Machine-learning estimates, not calculations

Compound & Symmetry & System & Functional & Remark & Transition level above valence band (0/-2) [eV] \\
\hline
monoclinic HfO2 & P21/c & Sc on Hf's site next to interstitial N & surrogate HSE & shallow levels aren't counted & 2.9 \\